Mo3Nb on amorphous Al2O3
functional: ML-r2SCAN
remark: a learned potential made the glass; this method failed a lab check
effective work function (EWF): 3.95 eV

a-Al2O3 with a Ca3Rh overlayer
functional: ML-r2SCAN
remark: a learned potential made the glass; this method failed a lab check
effective work function (EWF): 3.29 eV

largely disordered PbTi on amorphous HfO2 with 7 O/nm² between them
functional: ML-r2SCAN
remark: a learned potential made the glass; this method failed a lab check
effective work function (EWF): 4.10 eV

a-HfO2 with a V3Lu overlayer
functional: ML-r2SCAN
remark: a learned potential made the glass; this method failed a lab check
effective work function (EWF): 3.39 eV

largely disordered CaOs on amorphous ZrO2
functional: ML-r2SCAN
remark: a learned potential made the glass; this method failed a lab check
effective work function (EWF): 3.51 eV

a-HfO2 with a crystalline HfTi overlayer
functional: ML-r2SCAN
remark: a learned potential made the glass; this method failed a lab check
effective work function (EWF): 3.59 eV

crystalline Ta3Be on amorphous Al2O3
functional: ML-r2SCAN
remark: a learned potential made the glass; this method failed a lab check
effective work function (EWF): 3.92 eV

a-Al2O3 with a largely disordered Mg3Nb overlayer, interfacial oxygen 7 nm⁻²
functional: ML-r2SCAN
remark: a learned potential made the glass; this method failed a lab check
effective work function (EWF): 3.16 eV

a-Al2O3 with a crystalline W3HfC4 overlayer, interfacial oxygen 4.5 nm⁻²
functional: ML-r2SCAN
remark: a learned potential made the glass; this method failed a lab check
effective work function (EWF): 4.29 eV

a-HfO2 with a crystalline RuZr overlayer, interfacial oxygen 7 nm⁻²
functional: ML-r2SCAN
remark: a learned potential made the glass; this method failed a lab check
effective work function (EWF): 3.91 eV

largely disordered Ca3Sc on amorphous HfO2 with 7 O/nm² between them
functional: ML-r2SCAN
remark: a learned potential made the glass; this method failed a lab check
effective work function (EWF): 3.31 eV

Tl3Pt on amorphous HfO2
functional: ML-r2SCAN
remark: a learned potential made the glass; this method failed a lab check
effective work function (EWF): 3.91 eV

a-ZrO2 with a crystalline PtMg overlayer, interfacial oxygen 2 nm⁻²
functional: ML-r2SCAN
remark: a learned potential made the glass; this method failed a lab check
effective work function (EWF): 4.16 eV

a-HfO2 with a crystalline PdSc overlayer, interfacial oxygen 2 nm⁻²
functional: ML-r2SCAN
remark: a learned potential made the glass; this method failed a lab check
effective work function (EWF): 3.58 eV

a-ZrO2 with a Bi3In overlayer
functional: ML-r2SCAN
remark: a learned potential made the glass; this method failed a lab check
effective work function (EWF): 4.21 eV

a-SiO2 with a crystalline Os overlayer
functional: ML-r2SCAN
remark: a learned potential made the glass; this method failed a lab check
effective work function (EWF): 4.81 eV